Estimates, from a fitted model

Columns: ML-estimated total thermal conductivity [W/(m K)]; ML-estimated Debye temperature [K]; ML-estimated formation enthalpy [eV/atom]; ML-estimated Young's modulus [gigapascals]; ML-estimated compression modulus [GPa]
In₀.₂₄Sn₀.₇₆S | 0.89 217 -0.54 47.4 36
Sm2Si4O11 | 2.41 485 -3.4 126 100
CeP2Rh2 | 5.1 356 -1.2 200 150
Mg₂TiS₄ | 1.80 400 -1.5 82 61
LiAlSn | 9.6 373 -0.26 84 48
Ga₀.₃₂Al₀.₆₈P | 26.8 487 -0.70 126 90
Yb6DyAlSi6O24 | 3.61 504 -3.5 198 160
Sr₃YScS₆ | 1.22 312 -2.4 86 59
AlH₆IS₄ (C2/c, no. 15) | 1.26 197 -0.48 15.2 11
Nb₄GeSe₄ | 1.79 289 -0.8 121 90
Ba₂Ho₃GaHg₂Se₁₀ | 0.52 195 -1.6 59 46
RbLaRu₂O₆ | 3.09 387 -2.0 156 150
Bi₃Ca₄ErO₁₀ | 1.32 312 -2.5 89 67
AlGeTe₃ (R3̄, no. 148) | 1.07 187 -0.33 41.1 34
Sr₃Ga₂P₄ | 2.23 309 -1.0 79 53
CdTiP₂ | 6.8 300 -0.58 76 73